crystal & method & metal–substrate distance [angstrom] \\
\hline
interface between Os (0001) and Al-terminated 312 MAX-type Ti$_3$AlC$_2$ (0001) & ML-r2SCAN+rVV10 & 2.1 \\
interface between Rh (001) and Si-terminated FeSi-type CoSi (111) & ML-r2SCAN+rVV10 & 1.2 \\
interface between Cd (0001) and rock salt-type NaF (001) & ML-r2SCAN+rVV10 & 3.1 \\
Cu(001) on VSi2(0001) (C40 structure) & ML-r2SCAN+rVV10 & 1.9 \\
interface between Ga (010) and litharge-type PbO (001) & ML-r2SCAN+rVV10 & 3.0 \\
interface between Rh (111) and α-MoB-type WB (112) & ML-r2SCAN+rVV10 & 1.7 \\
interface between Al (001) and CuAl2-type Ta$_2$Si (112) & ML-r2SCAN+rVV10 & 1.7 \\
interface between Ba (110) and TaN (001) (rock salt type) & ML-r2SCAN+rVV10 & 2.7 \\
interface between Pb (001) and andalusite-type Al$_2$SiO$_5$ (101) & ML-r2SCAN+rVV10 & 2.3 \\
interface between Ag (001) and TiSi-terminated Mn5Si3-type Ti$_5$Si$_3$ (0001) & ML-r2SCAN+rVV10 & 2.0 \\
interface between Cu (001) and cubic perovskite-type KMgF$_3$ (110) & ML-r2SCAN+rVV10 & 2.0 \\
interface between RuAl (110) and Ti-terminated Mn5Si3-type Ti$_5$Si$_3$ (0001) & ML-r2SCAN+rVV10 & 1.5 \\
interface between Os (0001) and B-terminated aluminium diboride-type MgB$_2$ (10$\bar{1}$4) & ML-r2SCAN+rVV10 & 1.4 \\
Li(110) on PbWO4(101) (scheelite structure) & ML-r2SCAN+rVV10 & 1.6 \\
interface between Rh (001) and ruthenium diboride-type OsB$_2$ (110) & ML-r2SCAN+rVV10 & 1.7 \\
interface between Re (0001) and bismite-type Bi$_2$O$_3$ (010) & ML-r2SCAN+rVV10 & 1.7 \\